GeMoSe4 in P-3m1 by ML-r²SCAN+rVV10 (remark: without LO-TO splitting) => highest Γ-point phonon frequency 318 cm-1
aluminum oxide (AlO2) in C2 by ML-r2SCAN meta-GGA (remark: without LO-TO splitting) => highest Γ-point phonon frequency 1077 cm-1
thallium barium molybdenum oxide (Tl2BaMo2O8) in R-3m by ML-r²SCAN+U (remark: without LO-TO splitting) => highest Γ-point phonon frequency 902 cm-1
KAl4Ag3Ge4O16 in C2/c by ML-r2SCAN meta-GGA (remark: without LO-TO splitting) => highest Γ-point phonon frequency 961 cm-1
PbAl2I2Br6 in C2/m by ML-r²SCAN+rVV10 (remark: without LO-TO splitting) => highest Γ-point phonon frequency 427 cm-1
cobalt nickel fluoride (CoNi2F6) in P-1 by ML-r²SCAN+U (remark: without LO-TO splitting) => highest Γ-point phonon frequency 505 cm-1
Pr2Ti2SiO9 in C2/m by ML-r2SCAN meta-GGA (remark: without LO-TO splitting) => highest Γ-point phonon frequency 1035 cm-1
silver manganese tantalum selenide (Ag6MnTaSe8) in F-43m by ML-r2SCAN meta-GGA (remark: without LO-TO splitting) => highest Γ-point phonon frequency 281 cm-1
Mg4TiMn2O10 in P1 by ML-r2SCAN meta-GGA (remark: without LO-TO splitting) => highest Γ-point phonon frequency 733 cm-1
intermetallic LaCuAl2 in Cmcm by ML-r2SCAN meta-GGA (remark: without LO-TO splitting) => highest Γ-point phonon frequency 317 cm-1
yttrium barium telluride (Y2Ba3Te6) in C2/m by ML-r²SCAN+rVV10 (remark: without LO-TO splitting) => highest Γ-point phonon frequency 158 cm-1
Ca3Sb2 in Ia-3 by ML-r2SCAN meta-GGA (remark: without LO-TO splitting) => highest Γ-point phonon frequency 208 cm-1
iron tungsten oxide (Fe2W2O9) in Cmc21 by ML-r²SCAN+U (remark: without LO-TO splitting) => highest Γ-point phonon frequency 995 cm-1
Cr2Co2Ni2AsW in C2/m by ML-r2SCAN meta-GGA (remark: without LO-TO splitting) => highest Γ-point phonon frequency 290 cm-1
manganese(II) niobate in Cc by ML-r²SCANh (remark: without LO-TO splitting) => highest Γ-point phonon frequency 876 cm-1
EuTi2BiSbO5 in R3m by ML-PBEsol+U (remark: without LO-TO splitting) => highest Γ-point phonon frequency 648 cm-1